Estimates, from a fitted model

# ML-estimated unit-cell parameter a [angstroms]; ML-estimated bulk modulus B [GPa]; ML-estimated formation enthalpy [eV/atom]; ML-estimated average volume per atom [Å³]
Hf7O16Sr2 (R-3) = 7.35, 182, -3.80, 12.6
Yb1.8Tm0.2SnGe2 (P4/mbm) = 7.70, 66, -0.72, 23
Hf0.57Zr0.43 (P63/mmc) = 3.347, 102, -0.07, 23
Pb0.24Sr0.76Se (Fm-3m) = 7.25, 47.2, -1.82, 30
CeAl1.7Si0.3 (I41/amd, tetragonal) = 8.05, 77, -0.61, 22
HfAl0.6Zn2.4 (Pm-3m, cubic) = 4.544, 107, -0.35, 16.4
Mg1.91Cr1.09O4 (Fd-3m) = 8.92, 150, -2.67, 10.2
Te3Pd (P63/mmc) = 5.582, 60, -0.26, 25